Crystal & Symmetry & Functional & Elastic constant C$_{66}$ [GPa] \\
\hline
Al-Cu-Pd-Au compound Al$_4$Cu$_3$Pd$_3$Au & P2$_1$/c, #14 & ML-r2SCAN meta-GGA & 67.8 \\
plutonium gold silicide PuAuSi$_3$ & I4mm, #107 & ML-r2SCAN meta-GGA & 50.5 \\
MgCdInCuSe$_4$ & Cmmm, #65 & ML-r²SCAN+rVV10 & 17.6 \\
Ni$_2$B$_2$O$_5$ & P2$_1$/c, #14 & ML-r2SCAN meta-GGA & 64.0 \\
CsV$_2$OS$_2$ & P4/mmm, #123 & ML-r2SCAN meta-GGA & 53.7 \\
UAsTe & P4/nmm, #129 & ML-r²SCAN+rVV10 & 61.7 \\
Th$_2$CdZnAs$_2$N$_2$ & Pm, #6 & ML-r²SCAN+rVV10 & 53.4 \\
Hf-Nb-Ir compound Hf$_3$NbIr$_4$ & Pmmm, #47 & ML-r2SCAN meta-GGA & 94.7 \\